Surrogate-model predictions

crystal & theory & remark & work of separation [J/m^2] \\
\hline
Fe(110) in contact with N-terminated TaN(10−12) (tungsten carbide type) & ML-estimated r²SCAN+rVV10 & this method has passed no lab check, and failed one on pairs that react & 3.1 \\
1T-PtTe2(0001) on a Td-WTe2(001) substrate & ML-estimated r²SCAN+rVV10 & - & 0.3 \\